Estimates, from a fitted model

For each compound: ML-estimated transverse sound velocity [m/s]; ML-estimated nanoindentation hardness [GPa]; ML-estimated formation enthalpy [eV/atom]; ML-estimated average atomic volume [Å³ per atom]; ML-estimated melting point [K]
TeC, 1900 2.99 0.67 22.6 842
LiBiAs₆Se₂S₁₅, 1800 0.99 -0.23 24.4 638
Fe₀.₈₂₈Mg₀.₀₉₂O, 3300 6.5 -1.67 10.25 1622
Ba3Na4Sn2N6, 2800 4.33 -0.47 17.34 1281
LuCr₂C, 3000 8.3 -0.28 13.27 1846
LuNi₀.₉₉Rh₀.₀₁Sb, 2600 6.2 -0.93 20.0 1784
V₂LiC, 4400 7.2 -0.38 11.50 1869
Ba₀.₂₅Ca₂.₇₅Si₃Cr₂O₁₂, 4700 14.0 -3.15 10.99 2157
C2/m NiW2S4, 2700 6.0 -0.66 15.91 1454
Im-3 Ba0.92Ni4Sb6.53Sn5.47, 2500 5.3 -0.33 23.2 1080
Y₂Mo₄O₁₁, 3500 9.1 -2.63 12.17 1813
Hf4C3, 3200 14.7 -1.03 13.98 3320
NaSbP₂ (Fm3̄m, cubic), 2000 2.60 -0.24 25.0 773
NaMnZn₉P₇, 2900 4.22 -0.42 18.23 1344
Y6Zn9In5Ag3S27, 2500 3.01 -1.26 21.7 1399
TiCoP, 4500 9.1 -1.11 12.35 2020